At the ML-HSE06 on a learned potential's paths level, Ag migration by the interstitial mechanism in AgCd2GaSe4 (space group Pmn21) (charge: 1, path: the easiest) shows a migration barrier of 0.22 eV.
According to an ML model of a learned potential, amorphous Y51Ti42Si7 oxide has a density of 4.68 g/cm³.
According to ML-r2SCAN with HSE06 band edges, an Y2Au/AlAs(001) stack (remark: this method failed a lab check) has an electron barrier of 0.35 eV.
According to ML-r2SCAN with HSE06 band edges, carbon incorporated on the oxygen sublattice in monoclinic LaY7O12 (space group C2/c) (remark: further charges may be stable) has a transition level above valence band (0/-1) of 3.22 eV.
According to ML-r2SCAN+rVV10, cubic Th6CCl15 (space group Im-3m) has a predicted band gap of 0.00 eV.
According to ML-r2SCAN+rVV10 with HSE06 band edges, KMgH3(110) [Pm-3m] with a KErS2(10-11) [R-3m] overlayer (remark: 4f levels left out) has a valence offset (film less substrate) of 0.38 eV.
At the ML-r2SCAN+D4 level, the (102) surface of Au3SnSe4 (space group I-42m) shows a surface energy of 0.29 J/m2.
At the ML-HSE level, triclinic C16H12FBrO2S (space group P-1) shows a predicted band gap of 4.00 eV.